These calculated values have been blurred a little, so none is exact

Within approximate HSE06, Ge on Ga's site next to interstitial H in β-Ga2O3 is found to have a charge-conserving binding energy for Ge_Ga(+1) + H_i(+1) → Ge_Ga–H_i(+2) of -1.05 eV.